# Values estimated by a neural network for known or invented materials

C10H10P4O2 [P-1, no. 2] by ML-r²SCAN+rVV10 shifted to the HSE06 gap => onset of direct absorption at 1 per μm 4.24 eV
lithium sodium thorium chloride LiNaThCl6 [P-31c, no. 163] by ML-r²SCAN+rVV10 shifted to the HSE06 gap => onset of direct absorption at 1 per μm 6.54 eV
CaTi2Bi2As4O14 [P-1, no. 2] by ML-r²SCAN shifted to the HSE06 gap => onset of direct absorption at 1 per μm 3.88 eV
barium zirconium selenide Ba2ZrSe4 [P21/m, no. 11] by ML-r²SCAN+rVV10 shifted to the HSE06 gap => onset of direct absorption at 1 per μm 3.06 eV
C14H18Cl4 [P21/c, no. 14] by ML-r²SCAN+rVV10 shifted to the HSE06 gap => onset of direct absorption at 1 per μm 5.52 eV
K2PtPo2 [Immm, no. 71] by ML-r²SCAN+rVV10 shifted to the HSE06 gap => onset of direct absorption at 1 per μm 1.94 eV
rubidium mercury lanthanum chloride RbHgLaCl6 [P-31c, no. 163] by ML-r²SCAN+rVV10 shifted to the HSE06 gap => onset of direct absorption at 1 per μm 4.64 eV
potassium rubidium gallium bromide K3Rb2GaBr6 [C2/m, no. 12] by ML-r²SCAN+rVV10 shifted to the HSE06 gap => onset of direct absorption at 1 per μm 4.55 eV
TlCaAsCl6 [P312, no. 149] by ML-r²SCAN+rVV10 shifted to the HSE06 gap => onset of direct absorption at 1 per μm 3.96 eV
C8H5RuClO2S [P21/m, no. 11] by ML-r²SCAN+rVV10 shifted to the HSE06 gap => onset of direct absorption at 1 per μm 3.78 eV
magnesium palladium oxide MgPd3O7 [R-3, no. 148] by ML-r²SCAN+rVV10 shifted to the HSE06 gap => onset of direct absorption at 1 per μm 3.02 eV
Cs4LuScGa2Ge8O24 [P-1, no. 2] by ML-r²SCAN shifted to the HSE06 gap => onset of direct absorption at 1 per μm 5.52 eV
bismuth indium tin bromide BiInSnBr6 [P-31c, no. 163] by ML-r²SCAN shifted to the HSE06 gap with spin–orbit coupling => onset of direct absorption at 1 per μm 1.55 eV
type III KGdP4O12 by ML-r²SCAN shifted to the HSE06 gap => onset of direct absorption at 1 per μm 7.62 eV
Ge(TeO3)2 [P21/c, no. 14] by ML-r²SCAN shifted to the HSE06 gap => onset of direct absorption at 1 per μm 5.55 eV
Ba3Y4Te6W4O33 [P-1] by ML-r²SCAN shifted to the HSE06 gap => onset of direct absorption at 1 per μm 4.52 eV
zirconium tin selenide Zr2SnSe6 [P-31m, no. 162] by ML-r²SCAN+rVV10 shifted to the HSE06 gap => onset of direct absorption at 1 per μm 1.07 eV
ordered KSbTe0.5S1.5 [P1, no. 1] by ML-r²SCAN+rVV10 shifted to the HSE06 gap => onset of direct absorption at 1 per μm 1.91 eV
potassium platinum indium sulfide K3PtIn3S8 [R-3m, no. 166] by ML-r²SCAN shifted to the HSE06 gap => onset of direct absorption at 1 per μm 2.90 eV
zinc molybdenum oxide ZnMo6O16 [P2/m, no. 10] by ML-r²SCAN+U shifted to the HSE06 gap => onset of direct absorption at 1 per μm 1.46 eV
Ho2Cu2Hg3I2O16 [P21/c] by ML-r²SCAN shifted to the HSE06 gap => onset of direct absorption at 1 per μm 2.59 eV
silver bismuth tungstate [P-3m1, no. 164] by ML-r²SCAN shifted to the HSE06 gap => onset of direct absorption at 1 per μm 4.82 eV
Sc3BeCrS7 [P63] by ML-r²SCAN shifted to the HSE06 gap => onset of direct absorption at 1 per μm 2.07 eV
ordered Cs1.5K1.5Rb2AgSb2 [P-1, no. 2] by ML-r²SCAN+rVV10 shifted to the HSE06 gap => onset of direct absorption at 1 per μm 1.81 eV
Ce2(SeO3)3 [Pnma, no. 62] by ML-r²SCAN+U shifted to the HSE06 gap => onset of direct absorption at 1 per μm 4.24 eV
C18H18ClCuO [Cc, no. 9] by ML-r²SCAN+rVV10 shifted to the HSE06 gap => onset of direct absorption at 1 per μm 3.50 eV
Hf3Po4S2Br6 [P-1, no. 2] by ML-r²SCAN+rVV10 shifted to the HSE06 gap => onset of direct absorption at 1 per μm 1.38 eV
zirconium(IV) carbonate [P21/c, no. 14] by ML-r²SCAN shifted to the HSE06 gap => onset of direct absorption at 1 per μm 5.55 eV
cesium barium niobium chloride Cs2BaNb6Cl18 [P-1, no. 2] by ML-r²SCAN shifted to the HSE06 gap => onset of direct absorption at 1 per μm 1.50 eV
nickel magnesium calcium oxide Ni2MgCaO6 [P21/c, no. 14] by ML-r²SCAN shifted to the HSE06 gap => onset of direct absorption at 1 per μm 2.57 eV
La2Si3O9 [P63/m, no. 176] by ML-r²SCAN shifted to the HSE06 gap => onset of direct absorption at 1 per μm 6.73 eV
rubidium mercury bromide Rb3Hg2Br5 [C2/m, no. 12] by ML-r²SCAN+rVV10 shifted to the HSE06 gap => onset of direct absorption at 1 per μm 3.40 eV